These calculated values have been blurred a little, so none is exact.

If you need the pairing energy (F_O¹⁺ + Y_Sn¹⁺ → (F_O-Y_Sn)²⁺, isolated defects minus complex) for F on O's site next to Y on Sn's site in alpha-SnO (P4/nmm) (remark: F_O–Y_Sn(+2) has rearranged away from the named sites), approximate DFT (r2SCAN) gives -0.04 eV.
Applied to substitutional Ga on Ge or Si sites at the Si0.75Ge0.25/Si(001) interface (at a coverage of 1.69 × 10¹⁴ atoms cm⁻²) (remark: the alloy is an ordered stand-in), approximate DFT (r2SCAN) gives the segregation energy E_seg from the Si0.75Ge0.25 interior as 0.01 eV.
We report the approximate DFT (r2SCAN) segregation energy E_seg from the GaAs interior for Na as an interstitial at the interface of GaAs on Ge(001) (1.55×10¹⁴ per cm²) as -0.27 eV.
Result for the N_O–P_Si center in zircon (ZrSiO4) (remark: N_O–P_Si(+5) may not be converged; the host may rearrange around N_O–P_Si(+3); the host may rearrange around N_O–P_Si(+5)), approximate hybrid DFT (HSE06) level, (5+/3+) defect level above the top of the valence band: 0.78 eV.
If you need the three-dimensional migration energy for C_i migration in GaAs (q = 0, unpaired electrons: 2) (remark: The search reached its limit of time before it had tried every likely hop, so a lower path is likelier than usual; If the spin changes on the way, to 0 unpaired electrons, the barrier in r2SCAN could be as low as 0.86 eV; If the spin changes on the way, to 0 unpaired electrons, the barrier in HSE06 could be as low as 0.87 eV), approximate DFT (r2SCAN) gives 1.0 eV.
Next is the InSb0.3125P0.6875/CdSe heterojunction, pseudomorphic on GaSb(110) (remark: this method failed a lab check: barrier for electrons), where approximate HSE06 + spin-orbit coupling puts the CBO (CdSe − InP0.6875Sb0.3125) at -0.1 eV.
When the Al_Zn–V_Te center in ZnTe (remark: the host may rearrange around Al_Zn–v_Te(-1); Al_Zn–v_Te can rearrange into a lower defect; v_Te can rearrange into a lower defect) is treated with approximate hybrid DFT (HSE06), the pairing energy (Al_Zn¹⁺ + V_Te⁰ + 2 e⁻ → (Al_Zn-V_Te)¹⁻, isolated defects minus complex) is 1.88 eV.
Q: What is the approximate DFT (r2SCAN) change in ΔE_v and ΔE_c (Si0.75Ge0.25 − Si) for O as an interstitial at the interface of Si0.75Ge0.25 on Si(001) (0.84×10¹⁴ per cm²) (remark: the alloy is an ordered stand-in; a nearly equal site gives another shift)? A: about 0.03 eV.
